Predictions of a model fitted to DFT for known or invented materials

According to ML-r2SCAN, Sr4Zn3Si5 (P-6m2) has an ε″ (interband, 2 eV) of 11.9.
According to ML-r2SCAN, the barium bismuth vanadium oxide BaBiVO5 (P-1) has a total intensity of the IR-active modes of 7552 km/mol.
According to ML-r2SCAN, AlMg2Si (P4/mmm) has a −Re(ε)/Im(ε) at a wavelength of 633 nm of 0.06.
According to ML-r2SCAN, BaBe2Sb2 (P-3m1) has a density of states at the Fermi level of 0.0464 per eV per atom.
At the ML-r2SCAN level, intermetallic Ba3Rh7Sn2 (R3m) shows an ε″ (interband, 0.75 eV) of 52.
At the ML-r2SCAN shifted to the HSE06 gap level, KHO3 (P21) shows a RI at 589 nm of 1.56.
According to ML-r2SCAN, MnNi6RhRu4Si4 (C2/m) has a volume of 11.9 Å³ per atom.
According to ML-HSE06, F6HHgTl (Cm) has a predicted band-gap energy (incl. SOC) of 2.60 eV.
According to ML-r2SCAN, the strontium titanium bismuth selenide SrTi8Bi4Se6 (P2/m) has a volume of 23.6 Å³ per atom.
At the ML-r2SCAN level, the titanium rhodium phosphide Ti2RhP2 (P4/mbm) shows a lowest plasma frequency ω_p of 2.53 eV.
At the ML-HSE06 level, Nb2SeO6 (P42/mnm) shows an optical polarizability of 17.8 Å³ per formula unit.
At the ML-r2SCAN level, intermetallic CaY4Zn8In (P1) shows a v_l of 4.50 km/s.